Values estimated by a neural network for possibly hypothetical materials

a HfAl₃/AlGaSb₂(001) stack was studied in ML-r2SCAN meta-GGA, where its specific interface energy γ_i equals 1.1 J m-2.

A (105) slab of SeCo₂Sn₃ (space group P4/mmm) was studied in ML-r2SCAN meta-GGA, where its specific surface energy equals 0.5 J m-2.

Within ML-r2SCAN+rVV10, a (011) slab of Cu₂CdGeTe₂S₂ (space group Fmm2) is found to have a specific surface energy of 0.5 J m-2.

Within ML-r2SCAN+rVV10 with HSE06 band edges, P63/mmc BaAgP(10-10) on F-43m YNiSb(100) is found to have an E_v(film) - E_v(substrate) of -0.1 eV.

Zr₃TaMo₂B₂Rh₄ (space group Amm2) was studied in ML-r2SCAN meta-GGA, where its modulus of rigidity (G) equals 104 GPa.

Within ML-HSE06 hybrid DFT, Sr₃MgCdO₆ (space group Ccc2) is found to have an estimated VBM–CBM gap of 2.8 eV.

A Be-on-Zn antisite in ZnBe₄O₅ (space group Cmc2₁) (in the growth that favours it most) was studied in ML-r2SCAN with HSE06 band edges (remark: further charges may be stable), where its formation energy with the Fermi level at midgap equals 0.3 eV.

Within ML-r2SCAN+rVV10 with HSE06 band edges, a rhombohedral KLuS₂(10-14)/SiO₂(100) [P4₁2₁2] heterostructure is found to have an E_v(film) - E_v(substrate) of 2.8 eV.